ML-DFT-r2SCAN gives Sr2Pd4SnAs3 [P-4m2] an imaginary dielectric function ε2 (interband only) at 5 eV of 7.0.
ML-r²SCAN+rVV10 shifted to the HSE06 gap gives triclinic C10H6N2S2 [P-1] a long-wavelength index of refraction of 2.0.
ML-DFT-r2SCAN gives rhombohedral KO12Sb5 [R3m] a cohesive energy of 4.2 eV/atom.
ML-DFT-r2SCAN predicts that Lu3YO6 [Ia-3] has a TD derived from the average phonon frequency of 602 K.
ML-r²SCAN+U predicts that rhombohedral O9Sr3Ti3V [R-3] (temp. 300 K) has a constant-volume heat capacity of 2.7 MJ/(m³ K).
ML-r²SCAN+rVV10 gives triclinic Ge3OsPb2Te4 [P-1] (temp. 300 K) an ω at 90% κph accumulation of 92 cm^-1.
ML-DFT-r2SCAN gives Cs4Ba2MgCd6F22 [R-3m] an energy separation to the next conduction band of 1.6 eV.
ML-r²SCAN+rVV10 predicts that orthorhombic BiCu2HgS2Te2 [Fmm2] has a formation energy with SOC of -0.1 eV/atom.
ML-r²SCAN+rVV10 shifted to the HSE06 gap gives monoclinic AgBr6LaSn [C2/m] a birefringence in the long-wavelength limit of 0.09.
ML-DFT-r2SCAN predicts that Y3Zn4Sn2 [C2/m] has an imaginary dielectric function ε2 (interband only) at 2 eV of 17.
ML-DFT-r2SCAN gives rhombohedral BiIrMg2O6 [R3] (temp. 300 K) a median velocity of the phonons responsible for heat conduction of 2.6 km s⁻¹.
ML-r²SCAN+rVV10 gives the Li2CO3(001)–Os(0001) interface an interfacial separation of 2.7 angstrom.
ML-r²SCAN+rVV10 with HSE06 band edges predicts that a hexagonal MnSb(10-10)/tetragonal Cu2CdSiTe4(110) stack (remark: this method failed a lab check) has a p-SBH of 0.5 eV.
ML-r²SCAN+rVV10 gives orthorhombic Au2S2 [Immm] a TD derived from the average phonon frequency of 359 K.
ML-DFT (LDA) gives tetragonal Al8Co8IrSn8Ti7 [P4/mmm] a magnetic moment per atom of 0.00 μ_B/atom.
ML-r²SCAN+rVV10 predicts that monoclinic K3NpS6Sc2 [C2/m] has a m*_DOS (electrons) of 1.2 m₀.